Approximate values from a learned model for materials that may not exist

Formula; Symmetry; Method; Predicted band gap [eV]
ZnNiMn2; Fm-3m; ML-r2SCAN; 0.00
Sn2CuTiZrY3; I4/mmm; ML-r2SCAN; 0.00